* Bi₈Se₈₆S₆ glass (at.%): ML-r2SCAN with HSE06's shift (remark: a learned potential made the glass; this method failed a lab check) estimated Tauc band gap 1.33 eV
* amorphous Al80Mg20 oxide: an ML model of a learned potential mass density (ρ) 2.89 g/cm^3
* Fd3̄m MgAl₂O₄(111)/P3̄1m Li₂ZrF₆(101̄0) interface: ML-r2SCAN+rVV10 with HSE06 band edges barrier height for holes going from MgAl₂O₄ to Li₂ZrF₆ 4.34 eV
* TiYO₃(010) surface (#9), from the bulk band edges: ML-DFT (r2SCAN) ionization energy 2.94 eV
* Co₂CuSe₄(100) surface (#227): an ML model of the study of adsorption in HSE06 (starting from r2SCAN+rVV10's structures) H adsorption energy (HSE06) -0.21 eV
* ZnBe₂HgSb₄ (#24): ML-DFT (r2SCAN) direction-averaged phonon thermal conductivity of the isotopically pure crystal at 300 K from the Boltzmann transport equation with r2SCAN 3.18 W/m-K
* bilayer MgTl2Se4: ML-r2SCAN+rVV10 (remark: this method failed a lab check) work of adhesion (Wad) 0.275 J/m2
* WSc₂Ca₃O₉ (#164): ML-r2SCANh ΔEf -3.25 eV per atom
* PdNiF₅ (#2): ML-r2SCAN+U hole effective mass mp* 3.15 m_e
* Pt₄ThK (#166): ML-DFT (r2SCAN) ΔEf -0.78 eV per atom
* Hf8Ag2NO3 (R3m): ML-DFT (r2SCAN) Drude plasma energy ħΩ_p 2.33 eV
* amorphous Al75Ni21Mg4 oxide: ML-DFT (r2SCAN) (remark: a learned potential made the glass) low-frequency dielectric constant 9.3